Surrogate-model predictions

## HfO2 (space group Pca21), Fe migration by the interstitial mechanism, polar orthorhombic, charge +3
estimated DFT (r2SCAN) results
migration barrier: 2.94 eV

## 3C-SiC (space group F-43m), Ge on Si's site next to Pd on Si's site
ML-predicted hybrid DFT (HSE06) results
binding energy (energy cost of separating the pair) for Ge_Si^{0} + Pd_Si^{+} ⇌ (Ge_Si–Pd_Si)^{+}: -0.1 eV